Rough figures, taken from calculations and perturbed at random.

Note on the Pt-C pair (Pt(Si)–Cᵢ) in diamond cubic Si (Fd3̄m) (remark: Pt_Si–C_i can rearrange into a lower defect): binding energy (isolated defects minus complex) for Pt(Si)⁻¹ + Cᵢ⁰ → (Pt(Si)–Cᵢ)⁻¹ with approximate HSE06 is 1.89 eV.
For the C-O pair (C(Ga)–O(N)) in wurtzite GaN, the approximate HSE06 binding energy (isolated defects minus complex) for C(Ga)⁺¹ + O(N)⁺¹ → (C(Ga)–O(N))⁺² is 0.61 eV.
We consider the C-C pair (Cᵢ–Cᵢ) in diamond cubic Si (Fd3̄m), for which the approximate HSE06 binding energy (isolated defects minus complex) for p-type limit, EF = Ev is about 2.3 eV.
Estimated binding energy (isolated defects minus complex) for p-type limit, EF = Ev for the F-Na pair (F(O)–Na(Sn)) in alpha-SnO (P4/nmm) (approximate HSE06): about 0.3 eV.
The table lists the approximate HSE06 binding energy (isolated defects minus complex) for n-type limit, EF = Ec for the Si-Si pair (Si(Hf)–Si(Hf)) in ordered Hf₀.₅Zr₀.₅O₂ (Pc, an ordered alloy) (remark: some electrons of Si_Hf–Si_Hf(-2) may be the host's own; some electrons of Si_Hf(-2) may be the host's own) as 0.07 eV.
For the Al-vacancy pair (Al(B)–V(N)) in h-BN, approximate PBE0 gives the binding energy (isolated defects minus complex) for Al(B)⁰ + V(N)⁺¹ → (Al(B)–V(N))⁺¹ as about 2.46 eV.
Here the binding energy (isolated defects minus complex) for Ge(Ga)⁺¹ + Li(Ga)⁻¹ → (Ge(Ga)–Li(Ga))⁰ for the Ge-Li pair (Ge(Ga)–Li(Ga)) in hexagonal GaN is given by approximate HSE06 as 0.4 eV.
Modelling the Ca-Sn pair (Ca(Ga)–Sn(Ga)) in wurtzite GaN (P6₃mc) with approximate HSE06, one finds that the binding energy (isolated defects minus complex) for Ca(Ga)⁻¹ + Sn(Ga)⁺¹ → (Ca(Ga)–Sn(Ga))⁰ is 0.28 eV.
Estimated binding energy (isolated defects minus complex) for Li(Ga)⁺¹ + Liᵢ⁺¹ → (Li(Ga)–Liᵢ)⁺² for the Li-Li pair (Li(Ga)–Liᵢ) in monoclinic Ga₂O₃ (remark: the host may rearrange around Li_Ga–Li_i(+2)) (approximate HSE06): 0.8 eV.
Applied to S on O's site next to interstitial O in β-Ga2O3 (C2/m), approximate HSE06 gives the binding energy (isolated defects minus complex) for n-type limit, EF = Ec as -0.29 eV.
If approximate HSE06 is used for B on C's site next to B on Si's site in 3C-SiC (F-43m), the resulting binding energy (isolated defects minus complex) for EF = Ev + Eg/2 is about 0.27 eV.
What does approximate HSE06 give for the binding energy (isolated defects minus complex) for C(O)⁻² + Zr(Ga)⁺¹ → (C(O)–Zr(Ga))⁻¹ of the C-Zr pair (C(O)–Zr(Ga)) in beta-Ga₂O₃? 0.44 eV.
Our approximate HSE06 estimate of the binding energy (isolated defects minus complex) for Te(As)⁺¹ + Hᵢ⁺¹ + 2 e⁻ → (Te(As)–Hᵢ)⁰ for Te on As's site next to interstitial H in CuAu-I ordered InGaAs2 (P-4m2, an ordered alloy) (remark: the host may rearrange around Te_As–H_i(0)) is about 0.3 eV.
